Estimates for ideal, clean interfaces

ML-predicted r²SCAN+rVV10 gives the NbAs₂(201̄)/ThCl₄(101) interface (remark: this method failed a lab check: work of separation) a W_sep of 0.5 J/m2.